- Er3Si5/AlN(0001) Schottky junction: ML-r²SCAN with HSE06 band edges (remark: this method failed a lab check; 4f levels left out) Schottky barrier height for electrons 2.59 eV
- TiCu on AlGaN2(10-10): ML-r²SCAN with HSE06 band edges (remark: this method failed a lab check) Schottky barrier height for electrons 1.31 eV